Calculated results with some random noise added

Q: What does approximate HSE06 give for N on the O sublattice and a single F atom replacing O side by side in θ-Al2O3?
A: The charge-neutral pair binding energy is 4.25 eV.

Task: estimate the approximate HSE06 result for Ti on Si's site next to a vacancy of N in β-Si3N4.
Answer: binding energy (positive if they attract) (Ti_Si(0) + v_N(-1) → Ti_Si–v_N(-1)) 1.92 eV

Task: estimate the approximate HSE06 result for a sulfur atom occupying an oxygen site beside carbon replacing an oxygen atom in monoclinic HfO2 in P21/c (remark: C_O–S_O(+6) may not be converged; C_O–S_O(+4) may not be converged; a level of C_O–S_O may be missing).
Answer: ε(+6/+4) above the valence band maximum 2.34 eV

Task: estimate the approximate HSE06 result for vanadium (V, which isn't a vacancy) on Si's site next to interstitial F in 4H-SiC in P63mc.
Answer: (+1/0) defect level below the bottom of the conduction band 2.49 eV

Task: estimate the approximate HSE06 result for a complex of a Hf_Si substitution and a vacancy on the O site in quartz (SiO2) in P3221.
Answer: location of ε(0/-1) above the valence band edge 8.08 eV